Y-Cu-Ag-Al compound Y2Cu3AgAl4 (Cmmm) | ML-r²SCAN | resistivity times mean free path: 11.6 ×10⁻¹⁶ Ω m²
BaAu2GeS4 (I222) | ML-r2SCAN+SOC | r2SCAN gap with the coupling: 0.96 eV
La3Ge2 (P-31m) | ML-r²SCAN | reflectance (650 nm): 49.0 %
Sr6C2NTe3 (C2/m) | ML-r²SCAN | Debye temperature: 241 K
SrRh6Sn3Sb (strontium rhodium tin antimonide) (P-6m2) | ML-r²SCAN | reflectance (633 nm): 54.8 %
NiGa2Se4 (nickel gallium selenide) (I-4) | ML-r2SCAN and PBEsol+U | highest polar longitudinal frequency: 271 cm-1
Y-Rh-Cr compound Y3RhCr (Cmcm) | ML-r2SCAN+rVV10 | spin polarisation at Fermi level: 1 %
Sr2Ti4Sn3Ge (strontium titanium tin germanide) (R3) | ML-r²SCAN | hydrostatic bulk modulus: 64 GPa
KLuZr2O6 (C2/c) | ML-r2SCAN+SOC | r2SCAN gap with the coupling: 4.67 eV
Ca5Mo2N7 (calcium molybdenum nitride) (P-1) | ML-r2SCAN shifted to the HSE06 gap | refractive index at long wavelengths: 2.39
HfGeO4 (hafnium germanate) (I41/amd) | ML-r²SCAN | vibrational free energy (200 K): 64.6 meV/atom
In3P4Ir2 (P-62m) | ML-r²SCAN | permittivity at 633 nm (ε1): 10.3
Sc8Ge3AsSe4 (R-3m) | ML-r²SCAN | interband ε2 (5 eV): 7.95
Tl2RbNa2ReO6 (C2/m) | ML-r2SCAN shifted to the HSE06 gap | Abbe number: 13.4
cubic ZrRu(110) on top of cubic HfIr3(100) | ML-r2SCAN+rVV10 | contact potential: -0.83 eV
RbBi2Br7 (P-1) | ML-r²SCAN | r2SCAN gap without the coupling: 3.22 eV
InGaAs (In fraction 0.0625)/InGaP (In fraction 0.625), coherently strained to (001)-oriented InP | ML-HSE06+SOC | predicted first layer's gap: 0.61 eV
MgGeAsP (I212121), V_P, optimal growth conditions for forming the defect | ML-r2SCAN+rVV10 with HSE06 band edges (remark: further charges may be stable) | formation energy with Fermi level at valence band top (charge -1): 3.04 eV
FrMn4NCl6 (F-43m) | ML-r2SCAN+U+rVV10 | predicted least direct gap: 2.79 eV
CeRu2As2 (cerium ruthenium arsenide) (I4/mmm) | ML-r²SCAN | highest plasma frequency: 3.69 eV
Mn-Pd-Ga compound MnPd9Ga2 (P4/mmm) | ML-r²SCAN | hydrostatic bulk modulus: 172 GPa
BaSrBe2Ta2N6 (Amm2) | ML-r²SCAN | cohesive energy: 5.99 eV/atom
Pd(111)/Ni2B(101) interface | ML-r2SCAN+rVV10 | spacing: 1.75 Å
Bi3Ta3O11 (P42/mnm) | ML-r²SCAN | vibrational free energy (298 K): 18 meV/atom